Within ML-DFT (r2SCAN), v(Ag)⁰ in SrNb3VAg3O16 in C2, no. 5 (Ag-rich) is found to have a defect formation energy of 2.57 eV.
Within ML-r2SCAN+rVV10, the YSi(111) (Cmcm)/CaSnF6(01-12) (R-3) interface (remark: this method failed a lab check) is found to have a W_sep of 1.38 J m-2.